These calculated values have been blurred a little, so none is exact.

Modelling Ni migration by the vacancy mechanism in Ta (Im-3m, bcc, on Ta's site, paired with a vacancy of Ta) with approximate DFT (r2SCAN), one finds that the monovacancy formation energy is about 2.8 eV.
We consider N_C-Hᵢ in 4H-silicon carbide (#186), for which the approximate hybrid DFT (HSE06) transition level (0/+2) above Ev is 1.6 eV.
Here the ΔΦBn for As for Si in plane 5 (site 3, with 4 Si as neighbours) at a contact of amorphous Ti0.50Si0.50 on Si, wide sample 2 is given by approximate r²SCAN (VASP, relaxed, k points: 4) as about -0.2 eV.
The approximate HSE06 with spin–orbit coupling value of the electron barrier from GaAs into MgS for the GaAs/MgS interface, strained to GaAs (110) (remark: this method failed a lab check: barrier for electrons) is about 0.42 eV.
The short answer is that the approximate DFT (r2SCAN) lowest energy found relative to the nearest-neighbour configuration for defects 3.85 Å apart in charge state -1 for Bi_Si-Pt_Si in c-silicon (remark: Bi_Si–Pt_Si(-1) has rearranged away from the named sites) is 0.16 eV.
According to approximate PBE0, the donor level (0/+1) above Ev for Ti_Hf-Y_Zr in HZO (HfZrO₄) (#7, an ordered alloy) (remark: the host may rearrange around Ti_Hf–Y_Zr(+1)) equals about 0.87 eV.
